Estimates for ideal, clean interfaces

- Co2Si(100) (Pnma)/CsCuO(100) (Cmcm): ML-estimated r²SCAN+rVV10 (remark: this method failed a lab check: work of separation) work of separation 1.2 J/m²